Estimates from a network trained on simulations (not calculations):

Y2Sc3Pt2 (C2/m) by ML-r2SCAN meta-GGA => plasmonic figure of merit −ε′/ε″ at 633 nm 0.17
Sc5Rh4Au (P4/mmm) by ML-r2SCAN meta-GGA => VLT (10 nm film) 48.4 %
tetragonal Au2Ag4CuZn (P4mm, #99) by ML-r2SCAN meta-GGA => √⟨v_F²⟩ 12.2 ×10⁵ m/s
Sr2Ca6Ag4Te21As7 (Cc) by ML-r2SCAN meta-GGA => percentage of solar radiation absorbed by an opaque slab 58.9 %
Pb2CaOsO6 (P-1) by ML-r2SCAN meta-GGA => energy distance to the next-lowest conduction band with the same spin orientation 0.11 eV
monoclinic AgAlMgHfS5 (P21/m, #11), 300 K by ML-r2SCAN meta-GGA => v_median of heat-carrying phonons 1.96 km/s
monoclinic GeTe2O6 (P21/c, #14) by ML-r2SCAN meta-GGA => F_vib including zero-point energy at 50 K 70.5 meV atom⁻¹
rhombohedral NiMn3Zr2 (R-3m, #166) by ML-r2SCAN meta-GGA => optical absorption per unit volume of a small spherical particle in water between 700 and 1350 nm 4.17 μm²/μm³